Cl₄O₂TeSeS₂ in #8 was studied in ML-HSE06+D3 (remark: without LO-TO splitting), where its ω_max(Γ) equals 1072 cm^-1. TaSi(PGe4)3 in R3c was studied in ML-r²SCAN+U, where its predicted energy gap equals 0.37 eV. Within ML-HSE, Y₂Cr₂F₇ in #2 is found to have a predicted energy gap of 1.95 eV. Within ML-r²SCAN+rVV10, Np₃At₂IO₃ in #15 is found to have a hole effective mass of 14.3 m0.